## Cmcm TiSi2(001) on R-3m YOF(0001)
ML-r2SCAN+rVV10 with HSE06 band edges results
remark: this method failed a lab check
φBn: 2.59 eV